Properties predicted by machine learning for materials that may not exist

According to ML-HSE06 hybrid DFT, MgTa2O6 (space group Pnma) has a reflectance R (hν < Eg) of 0.121.
At the ML-r2SCAN meta-GGA level, HfTiIr6 (space group P4/mmm) shows an elastic modulus (E) of 455 GPa.
According to ML-r2SCAN meta-GGA, Sn3Pd7In2 (space group R-3m) has a Drude plasma energy (maximum over directions) of 5.72 eV.
At the ML-r2SCAN meta-GGA level, La2AuGe2 (space group C2/m) shows a volume-normalized absorption cross section of a small nanosphere in water (400–700 nm) of 14.0 μm²/μm³.
According to ML-r²SCAN+rVV10, a neutral Li monovacancy (V_{Li}) in AlPt2Li4 (space group P2/m) has a change in net spin moment caused by a single vacancy of 0.000 μB.
According to ML-r²SCAN+U, FeP5O12 (space group P1) has an elastic modulus (E) of 44.9 GPa.
According to ML-r2SCAN meta-GGA, ScMnIn3Sn2 (space group Cm) has a real part ε1 of the complex permittivity for 633 nm light of -13.7.
At the ML-r2SCAN meta-GGA level, SrAg2S2 (space group P-3m1) shows a c-axis hole mass mh,c of 1.27 m_0.
According to ML-r2SCAN meta-GGA, CeTi3O8 (space group P1) (at 300 K) has a phonon thermal conductivity of 2.85 W/m-K.
At the ML-r2SCAN meta-GGA level, LaTaCN (space group R3m) shows a transverse sound velocity of 3.53 km s⁻¹.
According to ML-r2SCAN meta-GGA, layered perovskite praseodymium titanate has an elastic constant C33 of 228 GPa.
According to ML-r²SCAN+rVV10, cubic KBr(100) on top of cubic AlP(111)A, fit 2 has an interface dipole potential step ΔV of -1.56 eV.